Estimated by a model fitted to DFT

surrogate r2SCAN+rVV10 predicts that a film of orthorhombic FeAl<sub>6</sub>(111) on tetragonal NbIr(101) has a work of separation of 3.89 J/m².

surrogate r2SCAN+rVV10 predicts that a film of monoclinic InTaO<sub>4</sub>(010) on HfO<sub>2</sub>(001) [Pbca] has a work of separation of 2.64 J/m².

surrogate r2SCAN+rVV10 gives Fm-3m ThGe(100) on Pm-3m CsPbF3(100) (remark: this method failed a lab check: work of separation) a work of separation of 1.03 J/m².

surrogate r2SCAN+rVV10 predicts that a film of trigonal Sc<sub>2</sub>C(0001) on orthorhombic BaGeO<sub>3</sub>(001) (remark: this method failed a lab check: work of separation) has a work of separation of 1.08 J/m².